ML-r2SCAN+rVV10 gives ZnWGeTe3 (P21/m) a ρ_calc of 7.64 g/cc.

ML-r²SCAN gives Tl2MoO5 (P-1, no. 2) a ρ_calc of 7.02 g/cc.

ML-r2SCAN+rVV10 predicts that AgPtSe2 (I4_1/amd, no. 141) has a ρ_calc of 9.5 g/cc.

ML-r²SCAN predicts that Sr3LaMgBRh3 (P4mm, no. 99) has a ρ_calc of 5.11 g/cc.

ML-r²SCAN gives Re3Si34PtW13 (P2/m, no. 10) a ρ_calc of 9.7 g/cc.

ML-r2SCAN+rVV10 predicts that Ra5Co3Bi5O17 (C2/c, no. 15) has a ρ_calc of 8.32 g/cc.

ML-r²SCAN predicts that IrNi3Sb4 (P4/mmm, no. 123) has a ρ_calc of 10.0 g/cc.

ML-r²SCAN gives KTi20O8As16 (P-3m1, no. 164) a ρ_calc of 4.79 g/cc.